Machine-learning estimates, not calculations

{"formula": "cuprite (Cu2O)", "case": "Nb_Cu substitution next to interstitial nickel", "xc": "ML-estimated HSE06", "binding energy in the neutral charge state [eV]": 0.31}
{"formula": "crystalline InGaZnO4, with Ga and Zn ordered in rows", "case": "single Si atom replacing In and an interstitial Fe atom side by side", "xc": "ML-predicted HSE06", "binding energy (positive if they attract) (Si_In(+1) + Fe_i(+2) → Si_In–Fe_i(+3)) [eV]": -0.04}
{"formula": "zinc-blende GaAs", "case": "C on As's site next to interstitial Fe", "xc": "ML-predicted HSE06", "binding energy (positive if they attract) (C_As(-1) + Fe_i(+1) → C_As–Fe_i(0)) [eV]": 0.52}
{"formula": "α-quartz SiO2", "case": "1NN complex of substitutional Ga on the Si site with Be substituting for Si", "xc": "estimated HSE06", "charge-neutral pair binding energy [eV]": 1.52}
{"formula": "quartz-type GeO2", "case": "N_int [0]", "xc": "ML-estimated r2SCAN", "migration barrier [eV]": 1.45}
{"formula": "wurtzite AlN", "case": "nearest-neighbor pair of an extra, interstitial iron atom and a Cr_i interstitial", "xc": "surrogate HSE06", "pair binding energy at total charge 0 [eV]": 0.84}
{"formula": "hafnon, HfSiO4", "case": "nearest-neighbour configuration of an empty Hf lattice site and an interstitial K atom", "xc": "ML-predicted HSE06", "remark": "shallow levels aren't counted", "+1/-1 charge-state transition energy above the VBM [eV]": 1.29}
{"formula": "monoclinic Ga2O3", "case": "nearest-neighbour pair of an extra Ga atom between lattice sites and an interstitial Cr atom", "xc": "ML-predicted HSE06", "remark": "shallow levels aren't counted", "transition level above valence band (+4/+3) [eV]": 2.44}
{"formula": "C", "sg": "Fd-3m", "case": "Cl at an interstitial site and the C_i defect on neighbouring sites", "xc": "estimated HSE06", "binding energy of the neutral pair [eV]": 4.43}
{"formula": "sinoite (Si2N2O)", "case": "substitutional La on the Si sublattice paired with a C interstitial", "xc": "surrogate HSE06", "binding energy in the neutral charge state [eV]": 2.52}
{"formula": "4H-SiC", "case": "complex of a S atom occupying a C site and a Ni atom at an interstitial site", "xc": "surrogate HSE06", "binding energy (positive if they attract) (Fermi level at the valence band's top) [eV]": -1.14}
{"formula": "baddeleyite-type HfO2", "case": "nearest-neighbor pair of Sn on the Hf site and N at an O site", "xc": "estimated HSE06", "binding energy for E_F pinned at the conduction band's bottom [eV]": -0.6}
{"formula": "monoclinic ZrO2", "case": "complex of O substituting for Zr and a Ti_Zr substitution", "xc": "ML-predicted HSE06", "complex binding energy for total charge -4 [eV]": 0.26}
{"formula": "sapphire (Al2O3)", "case": "nearest-neighbor pair of an extra, interstitial sodium atom and substitutional lithium on the aluminum sublattice", "xc": "ML-HSE06", "binding energy of the neutral pair [eV]": 7.92}
{"formula": "wurtzite GaN", "sg": "P63mc", "case": "Y on the Ga sublattice and the N_i defect side by side", "xc": "ML-estimated HSE06", "remark": "shallow levels aren't counted", "position of the +3/+2 level above the VBM [eV]": 0.09}
{"formula": "CoSi2", "case": "B_Co–V_Co complex, fluorite-type", "xc": "surrogate r2SCAN", "hopping barrier for long-range diffusion [eV]": 2.51}
{"formula": "hexagonal La2O3", "case": "P_i, q = +1", "xc": "ML-r2SCAN", "migration barrier [eV]": 1.23}
{"formula": "bixbyite Y2O3", "case": "one Co atom in an interstitial position as a nearest neighbour of interstitial N", "xc": "ML-HSE06", "neutral binding energy [eV]": 2.49}
{"formula": "bixbyite In2O3", "case": "Re on the In site next to a F atom at an interstitial site", "xc": "surrogate HSE06", "remark": "shallow levels aren't counted", "transition level below conduction band (+2/+1) [eV]": 0.47}
{"formula": "2H-MoS2", "case": "F on S's site next to interstitial Li", "xc": "ML-HSE06", "remark": "shallow levels aren't counted", "E_C − ε(+2/+1) [eV]": 1.29}
{"formula": "silicon", "case": "K on the Si site next to Sb at a Si site", "xc": "ML-HSE06", "remark": "shallow levels aren't counted", "location of ε(0/-1) above the valence band edge [eV]": 0.8}
{"formula": "zinc-blende InP", "sg": "F-43m", "case": "nearest-neighbor pair of Sc substituting for In and Fe in place of one In atom", "xc": "ML-predicted HSE06", "remark": "shallow levels aren't counted", "transition level above valence band (0/-1) [eV]": 0.73}
{"formula": "C-type Sc2O3", "case": "Ag on Sc's site next to Y on Sc's site", "xc": "surrogate HSE06", "remark": "shallow levels aren't counted", "+1/0 level relative to the VBM [eV]": 0.63}
{"formula": "zinc-blende ZnSe", "case": "nearest-neighbour configuration of a single Mg atom replacing Zn and a single Fe interstitial", "xc": "ML-predicted HSE06", "energy released by the reaction Mg_Zn(0) + Fe_i(+1) → Mg_Zn–Fe_i(+1) [eV]": 0.14}
{"formula": "SiGe, ordered as zinc blende (the real alloy is random)", "case": "Pt occupying one Ge site adjacent to the Sn_Ge substitutional defect", "xc": "ML-HSE06", "binding energy for all-neutral constituents [eV]": 0.14}
{"formula": "zinc-blende GaP", "case": "one Si atom in place of a host Ga atom and one Zr atom in place of a host Ga atom side by side", "xc": "ML-estimated HSE06", "remark": "shallow levels aren't counted", "+1/0 level relative to the VBM [eV]": 1.76}
{"formula": "rutile TiO2", "case": "interstitial Fe atom next to one C atom in an interstitial position", "xc": "estimated HSE06", "remark": "shallow levels aren't counted", "0/-1 thermodynamic level (from VBM) [eV]": 3.23}
{"formula": "wurtzite ZnO", "case": "Y atom occupying a Zn site beside Se at an O site", "xc": "surrogate HSE06", "Fermi-level-dependent binding energy at mid-gap [eV]": -0.12}
{"formula": "ZrSiO4", "sg": "I41/amd", "case": "Li on Zr's site next to Sr on Si's site", "xc": "surrogate HSE06", "remark": "shallow levels aren't counted", "thermodynamic -4/-5 level above the valence band [eV]": 3.75}
{"formula": "Hf0.5Zr0.5O2 in hafnia's polar orthorhombic form, with Hf and Zr in alternate (001) planes", "case": "interstitial Cr beside P at an O site", "xc": "ML-estimated HSE06", "association energy for P_O(-1) + Cr_i(+2) → P_O–Cr_i(+1) [eV]": 1.34}
{"formula": "h-BN", "case": "complex of interstitial Be and interstitial H", "xc": "ML-predicted HSE06", "remark": "shallow levels aren't counted", "ε(+3/+1) above the valence band maximum [eV]": 0.1}
{"formula": "rhombohedral perovskite LaAlO3", "case": "Ge on La's site next to Sb on La's site", "xc": "ML-estimated HSE06", "charge-conserving binding energy for Ge_La(-3) + Sb_La(-2) → Ge_La–Sb_La(-5) [eV]": 0.08}